Estimates for ideal, clean interfaces

crystal & method & separation work [J m-2] \\
\hline
rhombohedral SmSI (0001)/trigonal MgBe$_2$N$_2$ (0001) interface & surrogate r2SCAN+rVV10 & 0.2 \\